formula	symmetry	method	r2SCAN+SOC band gap [eV]
Ba2Si2Se6	R-3	ML-r2SCAN+SOC	1.86
AuGaCl4	I-4	ML-r2SCAN+SOC	2.15
SnBaF6	R-3m, #166	ML-r2SCAN+SOC	6.15
SnH11Os7S2N3Cl8	P-1	ML-r2SCAN+SOC	0.96
Rb2Te2	P6_3/mmc, #194	ML-r2SCAN+SOC	0.78
AuBi4Cd2CsSe2S7	P-1, #2	ML-r2SCAN+SOC	0.79
Co3RbS5	C2/m, #12	ML-r2SCAN+SOC	0.39
KCu2BO3Br2	R32, #155	ML-r2SCAN+SOC	1.42
N2H6Se2	C2/c, #15	ML-r2SCAN+SOC	1.96
SnMgLi2S4	Pmn2_1, #31	ML-r2SCAN+SOC	2.92
B2S3	Pbca, #61	ML-r2SCAN+SOC	2.53
C11H5AuBr2F5N	P-1, #2	ML-r2SCAN+SOC	2.49